Approximate values: calculated results with some random noise added.

Method: approximate r²SCAN (Ansatz, on a learned potential's structure, mesh ang: 32); property: grain boundary segregation energy per defect; structure: a Σ9(114) grain boundary in Cu with O in hole 1; value: -0.58 eV.
[approximate r2SCAN] The peak energy of the highest guest-atom jump for Ag migration by the vacancy mechanism in Nb (Im-3m, bcc, on Nb's site, paired with a vacancy of Nb) is about 0.7 eV.
For reference, the approximate HSE06 ε(0/+) − Ev for Li on Al's site next to Zn on Al's site in wurtzite AlN (P63mc) is 0.17 eV.
Note that the approximate r2SCAN free energy of grain boundary segregation for the Ti(N) alloy at 800 K is about -0.18 eV.
Approximate r²SCAN+rVV10 with HSE06 band edges predicts the valence band discontinuity ΔEv (positive if higher in SnS2) for GaSe on SnS2 (remark: this method failed a lab check: barrier for holes) to be -0.80 eV.
Next is a Si–Cl defect pair (Si_Zn–Cl_O) in OZn, where approximate HSE06 puts the binding energy (positive if bound) for Cl_O^+ + Si_Zn^2+ -> (Cl_O-Si_Zn)^3+ at about -1.7 eV.
The short answer is that the approximate r2SCAN interfacial segregation energy relative to bulk GaAs for the copper interstitial at the interface between Al0.5Ga0.5As and the GaAs(001) substrate (2D concentration of 0.78×10¹⁴ atoms per cm²) is about -0.19 eV.
Entry for the 2D heterostructure CF/SnS (remark: this method failed a lab check: barrier for holes): approximate r²SCAN+rVV10 with HSE06 band edges valence band discontinuity ΔEv (positive if higher in SnS) = about 3.99 eV.
The approximate HSE06 result for the solute segregation energy ΔE_seg referenced to a bulk-like site in Ge of C substituting for Ge or Si at the Ge/Si(110) heterointerface (2D concentration of 1.59×10¹⁴ atoms per cm²) is about -0.3 eV.
Approximate HSE06 solute segregation energy ΔE_seg referenced to a bulk-like site in Ge for Sb substituting for Ge or Si at the Ge/Si(001) heterointerface (2D concentration of 1.69×10¹⁴ atoms per cm²): about -0.1 eV.
As for Ga in place of Ge or Si at the interface of Ge on Si(001) (1.69×10¹⁴ per cm²), the relative energy when substituting for Ge in the bulk-like region of Ge (main interface site = 0) with approximate HSE06 comes out at -0.13 eV.
Applied to Ga replacing Si in the amorphous layer at the Pt0.50Si0.50/Si interface (site 10, 5-fold Pt coordination, sample 3), approximate r²SCAN (VASP, relaxed) gives the segregation energy ΔE_seg vs. bulk as -1.46 eV.
For the solute segregation energy ΔE_seg referenced to a bulk-like site in Si of interstitial oxygen at the interface of Si0.5Ge0.5 grown on (110)-oriented silicon (2D concentration of 0.6×10¹⁴ atoms per cm²) (remark: the alloy is an ordered stand-in), approximate r2SCAN yields about -0.19 eV.
For a system consisting of a Si–Ga defect pair (Si_Al–Ga_Al) in α-Al2O3 (remark: some electrons of Ga_Al–Si_Al(-3) may be the host's own), the approximate r2SCAN metastable ε(3−/2−) − Ev is 6.23 eV.
